These calculated values have been blurred a little, so none is exact.

For a Σ27(115) grain boundary in Cu with substitutional S at the loose site (2-fold supercell), the GB segregation energy E_seg per defect at the approximate r2SCAN level of theory is -1.16 eV.
The approximate r2SCAN+rVV10 with HSE06 band edges value of the valence band offset of SrMg2N2 with respect to AgYTe2 for the SrMg2N2(10-11)/AgYTe2(001) interface is about 0.8 eV.
The approximate r2SCAN+rVV10 with HSE06 band edges number for the valence band offset of Ca4As2O with respect to MgAl2C2 of the Ca4As2O(103)/MgAl2C2(0001) interface is about -0.33 eV.
In the approximate r2SCAN+rVV10 with HSE06 band edges description of the GaSe/WSeTe vdW heterojunction (remark: this method failed a lab check: barrier for holes), the valence band offset of WSeTe with respect to GaSe is about 1.51 eV.
